Surrogate-model predictions

ML-predicted r²SCAN+rVV10 gives a hexagonal PdTe(10-10)/double perovskite Ca3WO6(10-1) stack (remark: this method failed a lab check: work of separation) a W_sep of 0.6 J/m^2.